A machine-learned model estimated all of the following values to approximate the stated functional; they are not calculations or measurements. Some random noise has been added.

The value we adopt for the ML-HSE06 binding energy (separated minus paired, all defects neutral) of a single Fe interstitial and interstitial Pd on neighbouring sites in TiO2 (I41/amd) is 0.99 eV.
According to ML-HSE06, the defect-defect binding energy for As on the Te sublattice and interstitial Sc on neighbouring sites in CdTe (F-43m) (remark: all defects neutral) equals 2.2 eV.
Result for rhombohedral LaAlO3 containing the P_O substitutional defect and Mo at an interstitial site as nearest neighbours, ML-HSE06 level, pair binding strength (energy by which the neutral pair lies below its separate neutral constituents): 4.8 eV.
ML-HSE06 puts the binding energy (separated minus paired, all defects neutral) for a pair of adjacent defects in bixbyite In2O3 comprising the S_O substitutional defect and an extra Pd atom between lattice sites at 0.3 eV.
Entry for the Ru-on-Mo substitution paired with an interstitial F atom at nearest-neighbour distance in bulk 2H-MoS2: ML-HSE06 binding energy (energy released when two neutral defects form a neutral pair) = 1.04 eV.
ML-HSE06 | the 1NN complex of a vacant Se site with substitutional Ni on the W site in monolayer WSe2 (remark: all defects neutral) | pairwise binding energy | 1.91 eV
The ML-HSE06 result for the binding energy (drop in energy from two distant neutral defects to one neutral pair) of Mg substituting for Al paired with an extra Al atom between lattice sites at nearest-neighbour distance in θ-Al2O3 is 7.07 eV.
Using ML-HSE06, we find that the binding energy for Zr at an interstitial site as a nearest neighbour of the Cu-on-Hf substitution in polar orthorhombic HfO2 (remark: all defects neutral) is 9.9 eV.
ML-HSE06 predicts the complex binding energy (sum of the two neutral formation energies minus that of the neutral pair) for substitutional Ni on the La site and the O vacancy in adjacent positions in the hexagonal La2O3 lattice to be 1.47 eV.
Within ML-HSE06, the binding energy (cost of moving the two defects far apart, all species neutral) for the nearest-neighbour pair of the O_i defect and the Fe_i defect in BAs comes to 1.2 eV.
At the ML-HSE06 level, the neutral binding energy (referenced to the two isolated neutral defects, positive if pairing is favoured) for an extra Pd atom between lattice sites with an interstitial Ni atom as its nearest neighbour in HfSiO4 is about 1.9 eV.
Within ML-HSE06, the pairing energy (isolated neutral defects minus neutral pair, positive if bound) for a complex of Au on the Ga sublattice and H substituting for As at nearest-neighbour separation in zinc-blende GaAs comes to about 1.31 eV.
The ML-HSE06 functional places the binding energy (drop in energy from two distant neutral defects to one neutral pair) for a single Nb adatom as a nearest neighbour of the H_Mo substitutional defect in monolayer MoTe2 at 4.9 eV.
